Surrogate-model predictions for known or invented materials (not calculations):

formula & space group & case & method & remark & result \\
\hline
ZrNbMo$_{14}$ & R$\bar{3}$m, rhombohedral & (01$\bar{1}$8)-oriented surface & ML-r²SCAN & - & surface formation energy 2.97 J/m^2 \\
Ba$_{2}$CaBi$_{4}$Pt$_{4}$ & Pmm2, orthorhombic & (010)-oriented surface & an ML model of the study of adsorption in HSE06 (starting from r2SCAN's structures) & - & ΔE$_{ads}$(CO) at the HSE06 level -1.21 eV \\
amorphous Ge85Sn11Si4 oxide & - & - & ML-r²SCAN & a learned potential made the glass & ε(0) 6.29 \\
cubic TiRe(110)/rhombohedral MoS$_{2}$(0001) interface & - & - & ML-r2SCAN+rVV10 with HSE06 band edges & this method failed a lab check & Schottky barrier to the conduction band 0.62 eV \\